Approximate values from a learned model

With ML-r²SCAN, we obtain for La2Rh3AgSb4 [P-4m2, tetragonal] a vF,rms of 5.45 ×10⁵ m/s.
With ML-r²SCAN, we obtain for Zr4AgS5 [C2/m, monoclinic] a vF,rms of 3.82 ×10⁵ m/s.
With ML-r²SCAN+U, we obtain for Ba2RuO4 [I4/mmm, tetragonal] a vF,rms of 4.14 ×10⁵ m/s.
With ML-r²SCAN, we obtain for BaMgGa2Si [Imm2, orthorhombic] a vF,rms of 5.19 ×10⁵ m/s.
Calculations on Ba2La6ZnIn [R-3m, rhombohedral] with ML-r²SCAN yield a vF,rms of 2.24 ×10⁵ m/s.
Calculations on NbMnSb [Pnma, orthorhombic] with ML-r²SCAN yield a vF,rms of 2.66 ×10⁵ m/s.
Calculations on Zr6BiTe4 [Cmcm, orthorhombic] with ML-r²SCAN+rVV10 yield a vF,rms of 2.76 ×10⁵ m/s.
Calculations on U3Ir2Zn [Pnma, orthorhombic] with ML-r²SCAN yield a vF,rms of 1.20 ×10⁵ m/s.